Crystal; Symmetry; System; Theory; Remark; Result
Li₇NiSi₈O₇N₉; P1; -; ML-r²SCAN+rVV10; -; bulk modulus 134 GPa
Cd2TeSe; I-42d; interstitial Te; ML-r²SCAN with HSE06 band edges; further charges may be stable; transition level above valence band (+1/0) 0.45 eV
Sc₄TeSe₃; I4/mmm; -; ML-r2SCAN; -; plasma frequency 4.64 eV
Si(111) contacted by Pt₃Pb; -; -; ML-r²SCAN with HSE06 band edges; this method failed a lab check; electron barrier 0.66 eV
HfV2C2; Immm; -; ML-r²SCAN, quasi-harmonic to first order; -; mean linear thermal expansion at 300 K by r2SCAN 4.8 10⁻⁶/K
InₓGa₁₋ₓAs (x = 0.0625)–GaAs₁₋ₓPₓ (x = 0.125) heterointerface, pseudomorphic on InP(001); -; -; ML-HSE06 + SOC; this method failed a lab check; hole barrier from the first layer into the second 0.00 eV
(100) ScFe₂Ge surface; I4/mmm; -; an ML model of the study of adsorption in HSE06+D4 (starting from r²SCAN's structures); -; adsorption energy of S by HSE06+D4 -3.32 eV
KMgH₃ (potassium magnesium hydride); I4/mmm; (213) face; ML-r²SCAN+rVV10; -; surface energy 0.58 J/m²
a-HfO₂–Pt₃Y interface; -; -; ML-r2SCAN; a learned potential made the glass; unrelaxed work of separation 2.53 J/m²
LaScPN; Cm; -; ML-r²SCAN+rVV10; -; estimated band gap 0.33 eV
AlAs(110) contacted by ZrNi₂Ga; -; -; ML-r²SCAN with HSE06 band edges; this method failed a lab check; electron barrier 0.74 eV
(113) Sc₃Zn₃Mo₂W₂Au₁₈ surface; P4/mmm; -; ML-r2SCAN; -; work function 4.63 eV
Bi₂O₃(SeO₃)₂; P2₁/c; -; ML-r2SCAN; -; electronic permittivity by r2SCAN 4.10
MoSeS (molybdenum sulfoselenide); R3m; F dopant on a S site, at the allowed chemical potentials that minimize its formation energy; ML-r²SCAN+rVV10 with HSE06 band edges; further charges may be stable; formation energy with Fermi level in mid gap 1.46 eV
BaSrVN₃; P2₁; -; ML-r2SCAN; -; estimated band gap 1.84 eV
RbNaAg4Te3; C2/m; -; ML-r²SCAN+rVV10; -; bulk modulus 30.4 GPa